Estimates from a network trained on simulations (not calculations):

Formula  Symmetry  Case  Method  E_form [eV]
C10H11NTe  P-1, No. 2  neutral vacancy on the nitrogen sublattice, nitrogen-rich environment  ML-r²SCAN+rVV10  1.7
PdScO2  R-3m, No. 166  neutral vacancy on the oxygen sublattice, oxygen-rich environment  ML-r2SCAN  4.3
LaCr4Pt2  P4_2/mnm, No. 136  neutral vacancy on the platinum sublattice, platinum-rich environment  ML-r2SCAN  3.2
ZrPd2C3  P-3m1, No. 164  neutral vacancy on the carbon sublattice, carbon-rich environment  ML-r2SCAN  -0.2
La2CoPb  Cmcm, No. 63  neutral vacancy on the cobalt sublattice, cobalt-rich environment  ML-r2SCAN  0.1
ZrCu4Bi  F-43m, No. 216  neutral vacancy on the zirconium sublattice, zirconium-rich environment  ML-r2SCAN  -0.2
RbVN2  Fd-3m, No. 227  neutral vacancy on the nitrogen sublattice, nitrogen-rich environment  ML-r2SCAN  3.0
Hf3Ti2NbN6  Cm, No. 8  neutral vacancy on the nitrogen sublattice, nitrogen-rich environment  ML-r2SCAN  2.6
Hf5Si3  P63/mcm  neutral Hf vacancy, Hf-rich  ML-r2SCAN  2.7
Mo3S3Cl  R-3, No. 148  neutral vacancy on the molybdenum sublattice, molybdenum-rich environment  ML-r²SCAN+rVV10  2.6
ordered Hf1.5Zr0.5N  Amm2, No. 38  neutral vacancy on the nitrogen sublattice, nitrogen-rich environment  ML-r2SCAN  4.1
CeCu3S3  R-3, No. 148  neutral vacancy on the copper sublattice, copper-rich environment  ML-r2SCAN  -0.1
Pt2SnTe3  P-3m1  neutral Pt vacancy, Pt-rich  ML-r2SCAN  1.7
ordered NiGe0.25Si0.75  Pm, No. 6  neutral vacancy on the germanium sublattice, germanium-rich environment  ML-r2SCAN  1.4
Lu2ScN3  P-3m1, No. 164  neutral vacancy on the nitrogen sublattice, nitrogen-rich environment  ML-r2SCAN  3.1
hexagonal DyPdAl  -  neutral vacancy on the aluminum sublattice, aluminum-rich environment  ML-r2SCAN  2.0
CeY3Mo2C6O24  Cm  neutral C vacancy, C-rich  ML-r²SCAN+rVV10  3.9
Au3Cu4Ge4  Immm, No. 71  neutral vacancy on the gold sublattice, gold-rich environment  ML-r2SCAN  0.3
Sc3SmO6  R-3, No. 148  neutral vacancy on the oxygen sublattice, oxygen-rich environment  ML-r2SCAN  6.8
Ca4Ho2Cd2Te9  I-4, No. 82  neutral vacancy on the tellurium sublattice, tellurium-rich environment  ML-r²SCAN+rVV10  3.0
NiH16C22N4O6  P4/nmm  neutral O vacancy, O-rich  ML-r2SCAN  3.5
SrRh6Mn3Sb  P-6m2, No. 187  neutral vacancy on the antimony sublattice, antimony-rich environment  ML-r2SCAN  3.5
NiAgSb2  P-3m1, No. 164  neutral vacancy on the silver sublattice, silver-rich environment  ML-r2SCAN  0.3
LiBaGdO3  Cmcm  neutral O vacancy, O-rich  ML-r2SCAN  6.6